# ML estimates (not calculations)

| Formula | Space group | Theory | Reflectivity at 550 nm [%] |
|---|---|---|---|
| Cu7Zn4As | Pnnm | ML-r²SCAN | 65.2 |
| PtZn5 | P-62m | ML-r²SCAN | 56.5 |